GaAl<sub>2</sub>As<sub>3</sub> [P6<sub>3</sub>mc] by ML-r2SCAN+rVV10 => estimated direct band gap 1.66 eV
Ba<sub>12</sub>FeSi<sub>3</sub>S<sub>20</sub> [Pm] by ML-r2SCAN+rVV10 => F<sub>vib</sub> including zero-point energy at 600 K -160 meV/atom
RbNa4AlAgSb3 [R-3m], Se on Sb's site, in the growth that favours it most by ML-r2SCAN+rVV10 with HSE06 band edges (remark: further charges may be stable) => charge-state -1 formation energy (E<sub>F</sub> at the VB maximum) 2.67 eV
Ti<sub>2</sub>W<sub>2</sub>Ru [I4/mmm] by ML-DFT (r2SCAN) => average sound speed v<sub>avg</sub> 3.40 km/s
CaZn<sub>2</sub>GaNi [Cm] by ML-DFT (r2SCAN) => smallest principal value of unscreened ħω_p 4.49 eV
MgYb<sub>2</sub>NiO<sub>5</sub> [Pnma] by ML-r2SCAN+U shifted to the HSE06 gap => static index of refraction (electronic only) 1.94
CaCu11Zn [P-43m] by ML-DFT (r2SCAN) => imaginary part of the interband dielectric function at 0.5 eV 133
PtSnSb [P2<sub>1</sub>/c] by ML-DFT (r2SCAN) => optical absorption per unit volume of a small spherical particle in water between 700 and 1350 nm 4.07 μm²/μm³
Ag3Pt9Be5 [Cmcm] by ML-DFT (r2SCAN) => unscreened Drude plasma energy 5.12 eV
CuAlAs<sub>2</sub>Se<sub>6</sub> [R3] by ML-r2SCAN+rVV10 and r2SCAN => electron polaron binding energy 7 meV
Y<sub>2</sub>Ir<sub>3</sub>Sn [P6<sub>3</sub>/mmc] by ML-DFT (r2SCAN) => imaginary part of the interband dielectric function at 1.25 eV 30.7
Sr<sub>2</sub>PbS<sub>4</sub> [P2<sub>1</sub>/m] by ML-r2SCAN+rVV10 => density-of-states mass m<sub>d</sub>* for holes 1.55 m_0
SrMgRuIn<sub>2</sub> [Cmme] by ML-DFT (r2SCAN) => R at λ = 450 nm 45.4 %
amorphous Mg63B37 oxide by ML-r2SCAN+rVV10 (remark: a learned potential made the glass) => mean coordination of the cations 4.32
Pb<sub>5</sub>W<sub>5</sub>Se<sub>8</sub>S<sub>12</sub> [Pnma] by ML-hybrid DFT (HSE06) => estimated E<sub>g</sub>^SOC 1.52 eV
monoclinic Mg3ZnB [C2/m] by ML-DFT (r2SCAN) => unscreened Drude plasma energy 5.49 eV